Surrogate-model predictions

According to ML-predicted r2SCAN+rVV10, a hexagonal Ti2GaN(0001)/cubic LaMg3(110) junction has an ideal work of separation of 2.8 J m⁻².
At the ML-predicted r2SCAN+rVV10 level, an orthorhombic SrBi2Ta2O9(100)/hexagonal PbI2(0001) junction shows an ideal work of separation of 0.3 J m⁻².
According to ML-predicted r2SCAN+rVV10, P6/mmm ZrB2(10-11) on R-3m RbErS2(10-14) (remark: this method failed a lab check: work of separation) has an ideal work of separation of 1.1 J m⁻².
According to ML-predicted r2SCAN+rVV10, a monoclinic Nb2Se(100)/cubic Pt(110) junction has an ideal work of separation of 3.3 J m⁻².
At the ML-predicted r2SCAN+rVV10 level, Im-3m Fe(100) on I4/mcm Ni2B(211) shows an ideal work of separation of 4.1 J m⁻².
At the ML-predicted r2SCAN+rVV10 level, a cubic LuS(100)/rhombohedral Sr2NI(11-20) junction (remark: this method failed a lab check: work of separation) shows an ideal work of separation of 0.6 J m⁻².
At the ML-predicted r2SCAN+rVV10 level, Fd-3m SrPd2(110) on P3221 SiO2(01-11) (remark: this method failed a lab check: work of separation) shows an ideal work of separation of 1.8 J m⁻².
At the ML-predicted r2SCAN+rVV10 level, a tetragonal Zr5Te4(110)/cubic Fe(110) junction shows an ideal work of separation of 2.1 J m⁻².
At the ML-predicted r2SCAN+rVV10 level, GeO2(100) (rutile structure) covered by Be(0001) (remark: this method failed a lab check: a work of adhesion's change between two substrates) shows an ideal work of separation of 1 J m⁻².
According to ML-predicted r2SCAN+rVV10, a hexagonal Tm(0001)/tetragonal Pd4S(001) junction has an ideal work of separation of 4.6 J m⁻².
According to ML-predicted r2SCAN+rVV10, Pnma SrNbO3(010) on Pm-3m BaZrO3(100) (remark: this method failed a lab check: work of separation) has an ideal work of separation of 2.9 J m⁻².
According to ML-predicted r2SCAN+rVV10, a cubic InP(111)A/cubic Mg2Sn(111) junction has an ideal work of separation of 1.1 J m⁻².
At the ML-predicted r2SCAN+rVV10 level, an orthorhombic SrBi2Ta2O9(100)/orthorhombic Pb2OClF(010) junction shows an ideal work of separation of 0.8 J m⁻².
At the ML-predicted r2SCAN+rVV10 level, NiGe(011) (MnP type) covered by NiAl(110) (remark: this method has passed no lab check, and failed one on pairs that react) shows an ideal work of separation of 2.6 J m⁻².
According to ML-predicted r2SCAN+rVV10, P63/mmc Nb2AlC(0001) on P-421c Pd4S(110) has an ideal work of separation of 5 J m⁻².
According to ML-predicted r2SCAN+rVV10, a tetragonal Nb5Si3(101)/cubic KCl(110) junction (remark: this method failed a lab check: work of separation) has an ideal work of separation of 0.7 J m⁻².